Surrogate-model predictions

[estimated r2SCAN+rVV10] Pnma TiSi(110)/Fm-3m Rh2P(111): work of separation = 2.8 J/m²
[estimated r2SCAN+rVV10] Pm-3m PdCu3(100)/I4/m Hf5Te4(100): work of separation = 1.7 J/m²
[estimated r2SCAN+rVV10] Pm-3m NdCd(100)/I41/amd SrCu2O2(101) (remark: this method failed a lab check: work of separation): work of separation = 2 J/m²
[estimated r2SCAN+rVV10] Pnma ZrGe(010)/Pm-3m HoHg(100): work of separation = 2.8 J/m²
[estimated r2SCAN+rVV10] Cmcm HfGe2(010)/Fm-3m Xe(111) (remark: this method failed a lab check: work of separation): work of separation = 0.3 J/m²
[estimated r2SCAN+rVV10] Ta-terminated TaN(10−11) (tungsten carbide type) covered by Ce(111) (remark: this method has passed no lab check, and failed one on pairs that react): work of separation = 3.3 J/m²
[estimated r2SCAN+rVV10] Pm-3m PrMg(110)/P21/c MoO2(100): work of separation = 2.8 J/m²
[estimated r2SCAN+rVV10] P213 PdGa(100)/I4/mcm Ta2Ni(101): work of separation = 3.8 J/m²
[estimated r2SCAN+rVV10] P21/m TaSe3(001) on P42/mnm RuIn3(101) (remark: this method failed a lab check: work of separation): work of separation = 1.1 J/m²
[estimated r2SCAN+rVV10] Pm-3m FeNi3(111)/R-3c CaCO3(0001) (remark: this method failed a lab check: work of separation): work of separation = 0.9 J/m²
[estimated r2SCAN+rVV10] P63/mcm Sc5Ge3(10-10)/P6/mmm YB2(11-20): work of separation = 2.7 J/m²
[estimated r2SCAN+rVV10] Pm-3m HoRh(110)/I-4 Ni3P(101): work of separation = 3.2 J/m²
[estimated r2SCAN+rVV10] Pm-3n W(110)/Pnma TiB(001): work of separation = 5.4 J/m²
[estimated r2SCAN+rVV10] R-3m Ca2Pt3O8(0001) on P63/mmc InSe(0001): work of separation = 0.4 J/m²
[estimated r2SCAN+rVV10] Pm-3n V3Si(110)/Fm-3m Cu(100): work of separation = 3.8 J/m²
[estimated r2SCAN+rVV10] Fm-3m DyH2(111)/Cmcm FeAl6(001): work of separation = 1.8 J/m²
[estimated r2SCAN+rVV10] Fdd2 Ag2O3(010) on Pna21 ZnGeN2(010): work of separation = 2.4 J/m²
[estimated r2SCAN+rVV10] Fm-3m HfN(100)/Fm-3m KBr(100) (remark: this method failed a lab check: work of separation): work of separation = 0.5 J/m²
[estimated r2SCAN+rVV10] P63/mmc Ti(10-11) on Fm-3m ZrO2(111) (remark: this method failed a lab check: work of separation): work of separation = 2.6 J/m²
[estimated r2SCAN+rVV10] Pm-3m LuPd(110) on I4/mmm Ca4P2O(001) (remark: this method failed a lab check: work of separation): work of separation = 1.2 J/m²
[estimated r2SCAN+rVV10] berlinite-structured GaPO4(01−12) covered by CuAu(101) (remark: this method failed a lab check: a work of adhesion's change between two substrates): work of separation = 0.8 J/m²
[estimated r2SCAN+rVV10] Pmmn Ag3Sn(021)/Pnma TlF3(010) (remark: this method failed a lab check: work of separation): work of separation = 1.1 J/m²
[estimated r2SCAN+rVV10] R-3m BaGeF6(11-20)/P-3m1 BaMg2Bi2(0001): work of separation = 0.5 J/m²
[estimated r2SCAN+rVV10] Pnma SrZrO3(010) on Fd-3m ZnGa2O4(100): work of separation = 2 J/m²